To the reader: each result here is what a machine-learned model estimates the named functional would give, not a calculation or measurement. Some random noise has been added.

As for an extra Sc atom between lattice sites as a nearest neighbour of Ba occupying one Ga site in β-Ga2O3, the binding energy (drop in energy from two distant neutral defects to one neutral pair) with ML-estimated HSE06 comes out at 4.5 eV.
ML-estimated HSE06 | a defect pair in rock-salt MgO with the Cd_Mg substitutional defect next to an extra Hf atom between lattice sites | pair dissociation energy (energy needed to split the neutral pair into isolated neutral defects) | 1.9 eV
Evaluating the interface segregation energy (referenced to the dopant inside the semiconductor, negative if the best interface site attracts it) for Ti2Pd3 on SiGe(110) with one Be atom in place of a host Si atom at the interface (remark: an idealized interface) with ML-estimated r2SCAN gives -0.96 eV.
For Zn on a host lattice site at an interface site in the IrGe/Si(111) stack (remark: an idealized interface), the dopant segregation energy expected from ML-estimated r2SCAN is about -1.1 eV.
The defect-pair binding energy (all species neutral, positive for attraction) obtained with ML-estimated HSE06 for the Cu-on-Sn substitution and the Nb interstitial on neighbouring sites in litharge-type SnO is 1.21 eV.
Note on substitutional Cr on the Ga site adjacent to the Bi-on-N substitution in GaN (P63mc): pair binding strength (energy by which the neutral pair lies below its separate neutral constituents) with ML-estimated HSE06 is 1.8 eV.
With the ML-estimated HSE06 functional, the binding energy (drop in energy from two distant neutral defects to one neutral pair) for a defect pair in zinc-blende ZnSe with the N interstitial next to a single Ti interstitial works out to 4.9 eV.
For the pairing energy (isolated neutral defects minus neutral pair, positive if bound) of the W_i defect immediately neighbouring substitutional Ca on the Si site in SiGe, ML-estimated HSE06 yields 2.27 eV.
Note on the Zr vacancy and the Co_i defect side by side in monoclinic ZrO2 (remark: all defects neutral): defect-pair binding energy with ML-estimated HSE06 is 8.64 eV.
Our ML-estimated HSE06 estimate of the complex binding energy (sum of the two neutral formation energies minus that of the neutral pair) for Mg on the Si sublattice directly beside the Se_Si substitutional defect in Si is 2.84 eV.
The dopant segregation energy (positive if the dopant prefers the semiconductor interior to every interface site) obtained with ML-estimated r2SCAN for substitutional In on the Si site placed at the ErBi-on-Si(111) interface (remark: an idealized interface) is about -1.1 eV.
The predicted relaxed film-substrate work of separation for the Ru(0001)/baddeleyite-type HfO2(-111) interface with 2.3e14 atoms/cm² of O (remark: not checked against measurements), using ML-estimated r2SCAN, is 0.99 J/m2.
